Estimates only: a machine-learned model predicted what each named method would give, and no value below is a calculation or measurement. Some random noise has been added.

Applied to interstitial C next to interstitial Zn in zinc-blende SiGe (F-43m, an ordered alloy), ML-estimated HSE06 gives the pair binding energy for neutral defects (positive means attraction) as about 1.8 eV.
With the ML-estimated HSE06 functional, the neutral-interstitial binding energy for a single niobium interstitial added to a dopant-vacancy complex of composition BiV in diamond-cubic germanium works out to about 2.40 eV.
Using ML-estimated HSE06, we find that the interstitial-to-cluster binding energy for an extra tantalum atom between lattice sites attached to the vacancy-dopant cluster Zn2V in diamond-cubic Ge (remark: all defects neutral) is 2.7 eV.
If you need the binding energy (positive if they attract) (between neutral defects) for the Ru<sub>i</sub>–Mn<sub>Ge</sub> center in zinc-blende Si<sub>0.5</sub>Ge<sub>0.5</sub> (alloy with ordered site occupancy), ML-estimated HSE06 gives 1.90 eV.
Result for an interstitial Hf atom paired with an interstitial Na atom in diamond cubic Si (Fd-3m, cubic), ML-estimated HSE06 level, binding energy (positive if they attract) (between neutral defects): about 0.8 eV.
Question: For the Fe_i defect held at the vacancy-centred Sb3V cluster in diamond-cubic Ge (remark: all defects neutral), what is the interstitial-to-cluster binding energy in ML-estimated HSE06? Answer: about 2.58 eV.
The ML-estimated HSE06 value of the pairing energy for neutral defects (energy released on pairing) for a Co substitutional on Si neighboring the Cu interstitial in zinc blende SiGe (ordered alloy phase) is 2.1 eV.
The predicted binding energy (neutral defects, energy cost of separating the pair) for the complex formed by Ge-site Hf and Ge-site Au in zinc blende SiGe (No. 216, alloy with ordered site occupancy), using ML-estimated HSE06, is 0.4 eV.
If you need the binding energy (neutral pair from neutral constituents, isolated defects minus complex) for a Na–Sb defect pair (Na_Si–Sb_Si) in Si, ML-estimated HSE06 gives 1.6 eV.
System: the complex formed when one silver atom in an interstitial position joins a vacancy whose nearest neighbours include one C in diamond-cubic Ge (Fd-3m); functional: ML-estimated HSE06; attachment energy (one extra neutral interstitial joining a neutral cluster, positive if bound): 3.8 eV.
ML-estimated HSE06 E_bind (neutral defects, energy released on pairing) for Co at an interstitial site adjacent to a La atom occupying a Ge lattice site in zinc-blende SiGe (F-43m, #216, alloy in an ordered configuration): about 2.40 eV.
Within the ML-estimated HSE06 approximation, the binding energy (positive if they attract) (between neutral defects) for Ta on Si's site next to interstitial O in zinc-blende SiGe (F-43m, an ordered alloy) takes the value 2.03 eV.
